Machine-learning estimates, not calculations

h-BN (P63/mmc), Y-on-B substitution adjacent to a Zn-on-B substitution by ML-DFT-HSE06 (remark: shallow levels aren't counted) → ε(2+/+) − E<sub>v</sub> 0.15 eV
bixbyite Sc<sub>2</sub>O<sub>3</sub>, O-vacancy-assisted migration of O-site F, q = +3 by ML-DFT-HSE06 → migration barrier 1.03 eV
alpha-quartz SiO<sub>2</sub> (P3<sub>2</sub>21, no. 154), nearest-neighbor K<sub>i</sub>–H<sub>i</sub> pair by surrogate DFT-HSE06 → E<sub>b</sub> (energy cost of separating the pair) for H<sub>i</sub><sup>-</sup> + K<sub>i</sub><sup>+</sup> ⇌ (H<sub>i</sub>-K<sub>i</sub>)<sup>0</sup> 1.84 eV
diamond cubic Si (Fd-3m, no. 227), nearest-neighbor Si<sub>i</sub>–Ru<sub>Si</sub> pair by ML-DFT-HSE06 → E<sub>b</sub> (energy cost of separating the pair) for Fermi energy at mid-gap 2.13 eV
zinc-blende GaP (F-43m), Zr on Ga's site next to interstitial Li by estimated DFT-HSE06 → E<sub>b</sub> (energy cost of separating the pair) for Zr<sub>Ga</sub><sup>+</sup> + Li<sub>i</sub><sup>+</sup> ⇌ (Zr<sub>Ga</sub>-Li<sub>i</sub>)<sup>2+</sup> -0.23 eV
4H-SiC, nearest-neighbor K<sub>i</sub>–Pd<sub>C</sub> pair by ML-DFT-HSE06 → E<sub>b</sub> (energy cost of separating the pair) for Fermi energy at the valence band edge -0.51 eV
quartz-type GeO<sub>2</sub>, nearest-neighbor K<sub>i</sub>–Nb<sub>Ge</sub> pair by ML-predicted DFT-HSE06 (remark: shallow levels aren't counted) → ε(2+/+) − E<sub>v</sub> 3.86 eV
HfZrO<sub>4</sub> (Pc, no. 7), nearest-neighbor Na<sub>Hf</sub>–Mn<sub>Zr</sub> pair, ordered alloy structure by ML-estimated DFT-HSE06 (remark: shallow levels aren't counted) → ε(0/−) − E<sub>v</sub> 1.21 eV